Formula & Functional & Specific interface energy γ$_i$ [J m⁻²] \\
\hline
Mo$_2$C/AlGaN$_2$(000$\bar{1}$) Schottky junction & ML-r2SCAN & 1.0 \\
NbNi$_3$/Ge(110) Schottky junction & ML-r2SCAN & 0.7 \\